Surrogate-model predictions

compound & symmetry & system & method & remark & result \\
\hline
quartz (SiO2) & P3221 & interstitial O beside Ag substituting for Si & ML-estimated HSE06 & shallow levels aren't counted & energy of the -3/-5 transition above the valence band top 5.79 eV \\
ZrO2 & P42/nmc & interstitial Al in the +1 charge state, tetragonal & ML-estimated r2SCAN & - & hopping barrier for long-range diffusion 1.75 eV \\
alpha-Al2O3 & - & C at an Al site paired with a Si atom occupying an O site & ML-predicted HSE06 & - & energy released by the reaction C_Al(-2) + Si_O(-2) → C_Al–Si_O(-4) 2.65 eV \\
ZnS & F-43m & As substituting S and migrating via a S vacancy in the +1 charge state, zinc-blende & ML-predicted r2SCAN & - & migration barrier 1.85 eV \\
HfO2 & Pca21 & extra, interstitial cobalt atom beside tungsten substituting for hafnium & ML-HSE06 & - & binding energy (positive if they attract) (between neutral defects) 0.63 eV \\
cubic diamond (C) & - & nearest-neighbor pair of a Na interstitial and In at a C site & surrogate HSE06 & - & binding energy (positive if they attract) (between neutral defects) 5.51 eV \\
GaAs & - & Hf interstitial in the +4 charge state, zinc-blende & ML-predicted HSE06 & - & energy barrier for diffusion (excluding formation) 1.93 eV \\
rutile SnO2 & P42/mnm & sodium on the tin site beside cadmium on the tin site & ML-estimated HSE06 & - & binding energy associated with Cd_Sn(0) + Na_Sn(0) → Cd_Sn–Na_Sn(0) 1.57 eV \\
InGaZnO4 & P2/m & Lu migration by the interstitial mechanism, ordered crystalline, charge +3 & estimated HSE06 & - & migration enthalpy 1.5 eV \\
4H-SiC & - & S occupying one C site directly beside one Cl atom in place of a host Si atom & surrogate HSE06 & - & binding energy of the 0 complex 3.12 eV \\
rhombohedral LaAlO3 & - & nearest-neighbor pair of a Fe interstitial and a Sr atom occupying a La site & surrogate HSE06 & shallow levels aren't counted & thermodynamic +1/0 level above the valence band 2.38 eV \\
cubic Y2O3 & - & first-neighbour pair formed by N substituting for O and Ga occupying one O site & ML-estimated HSE06 & - & energy gain upon Ga_O(+5) + N_O(+1) → Ga_O–N_O(+6) 0.4 eV \\
2H-WSe2 & - & F at a site normally held by Se in the first coordination shell of B substituting for W & estimated HSE06 & shallow levels aren't counted & 0/-1 thermodynamic level (from VBM) 0.1 eV \\
beta-Si3N4 & P63/m & extra Li atom between lattice sites next to Ta substituting for Si & ML-estimated HSE06 & shallow levels aren't counted & +1/0 thermodynamic level (from VBM) 3.46 eV \\
diamond cubic Si & - & nearest-neighbor pair of an extra, interstitial F atom and an extra, interstitial Cu atom & ML-HSE06 & - & binding energy of the complex formed via Cu_i(+1) + F_i(+1) → Cu_i–F_i(+2) -0.2 eV \\
fluorite CaF2 & - & complex of a titanium atom occupying a calcium site and substitutional zinc on the calcium sublattice & estimated HSE06 & - & complex binding energy for total charge +2 0.45 eV \\
HfZrO4 & Pc & nearest-neighbour configuration of the As_Hf substitutional defect and Ti on the Hf sublattice, an ordered alloy & surrogate HSE06 & shallow levels aren't counted & depth of the +3/+2 level below the CBM 5.16 eV \\
hexagonal La2O3 & - & N on O's site next to Ti on La's site & estimated HSE06 & - & binding energy (positive if they attract) (between neutral defects) 2.06 eV \\
zinc-blende SiGe & F-43m & nearest-neighbor pair of a Co_i interstitial and Sb at a Si site, an ordered alloy & ML-estimated HSE06 & - & pair binding energy (Sb_Si(+1) + Co_i(0) → Sb_Si–Co_i(+1)) 0 eV \\
CuAu-I ordered InGaAs2 & P-4m2 & Zn on In's site next to interstitial Co, an ordered alloy & ML-estimated HSE06 & shallow levels aren't counted & E_C − ε(+1/0) 0.24 eV \\
β-Ga2O3 & - & Te_O-Be_i complex & ML-HSE06 & - & association energy for Te_O(+4) + Be_i(+2) → Te_O–Be_i(+6) -1.62 eV \\
cubic Sc2O3 & Ia-3 & 1NN complex of Se at a site normally held by O with Sn occupying one Sc site & estimated HSE06 & - & energy released by the reaction Se_O(+2) + Sn_Sc(+1) → Se_O–Sn_Sc(+3) -0.38 eV \\
wurtzite GaN & P63mc & Y_Ga-Y_Ga complex & surrogate HSE06 & - & complex binding energy with E_F at the conduction band's bottom -0.11 eV \\
bulk hexagonal BN & - & As occupying one B site and Sr occupying one B site on neighbouring sites & surrogate HSE06 & shallow levels aren't counted & location of ε(0/-1) above the valence band edge 3.55 eV \\